## orthorhombic Mg$_{2}$CdSe$_{3}$ in #36, cadmium on the selenium site
ML-r2SCAN with HSE06 band edges results
remark: further charges may be stable
E(0/-1) - E$_{VBM}$: 2.95 eV